monoclinic SnTi₂O₆ (001) surface in C2/m
functional: an ML model of the study of adsorption in HSE06 (starting from r2SCAN's structures)
ΔE_F* (HSE06): 1.7 eV